6H-SiC(0001)/MgAg interface by ML-DFT-r2SCAN -> interface energy 1.8 J/m²
BeTe(001)/PdCu$_{3}$ interface by ML-DFT-r2SCAN -> interface energy 0.9 J/m²
InAlAs$_{2}$(110)/Ti$_{3}$Cu$_{4}$ interface by ML-DFT-r2SCAN -> interface energy 0.1 J/m²
AlGaN$_{2}$(0001)/VSi$_{2}$ interface by ML-DFT-r2SCAN -> interface energy 1.9 J/m²
ReSi on β-Ga2O3(001) by ML-DFT-r2SCAN -> interface energy 1.0 J/m²
VPd3 on AlN(000-1) by ML-DFT-r2SCAN -> interface energy 1.9 J/m²
AlP(001)/NiAl interface by ML-DFT-r2SCAN -> interface energy 1.4 J/m²
Cd$_{2}$SeTe(001)/Rh$_{2}$P interface by ML-DFT-r2SCAN -> interface energy 1.1 J/m²
AlGaSb$_{2}$(001)/NbC interface by ML-DFT-r2SCAN -> interface energy 1.1 J/m²
Pb on AlGaN2(10-10) by ML-DFT-r2SCAN -> interface energy 1.7 J/m²
AlN(10$\bar{1}$0)/Rh$_{2}$Ge interface by ML-DFT-r2SCAN -> interface energy 2.3 J/m²
In$_{2}$AsP(001)/ScB$_{2}$ interface by ML-DFT-r2SCAN -> interface energy 0.8 J/m²
3C-SiC(110)/Pt$_{5}$Ga$_{3}$ interface by ML-DFT-r2SCAN -> interface energy 1.0 J/m²
BeTe(110)/MgY interface by ML-DFT-r2SCAN -> interface energy -1.2 J/m²
ZnO(000$\bar{1}$)/TiSe interface by ML-DFT-r2SCAN -> interface energy -2.9 J/m²
O-terminated diamond(110)/C$_{49}$-TiSi$_{2}$ interface by ML-DFT-r2SCAN -> interface energy -3.4 J/m²
InGaP$_{2}$(110)/WC interface by ML-DFT-r2SCAN -> interface energy 2.3 J/m²
NiAs2 on ZnO(0001) by ML-DFT-r2SCAN -> interface energy 1.4 J/m²
GaN(000$\bar{1}$)/TiB$_{2}$ interface by ML-DFT-r2SCAN -> interface energy 1.1 J/m²
Si(100)/Nb$_{3}$In interface by ML-DFT-r2SCAN -> interface energy 0.3 J/m²
ScP on diamond(001) by ML-DFT-r2SCAN -> interface energy 4.2 J/m²
GaSb(100)/LuSi interface by ML-DFT-r2SCAN -> interface energy 0.4 J/m²
GaN(10$\bar{1}$0)/ZrB$_{12}$ interface by ML-DFT-r2SCAN -> interface energy 1.8 J/m²
PtAl2 on AlP(110) by ML-DFT-r2SCAN -> interface energy 1.1 J/m²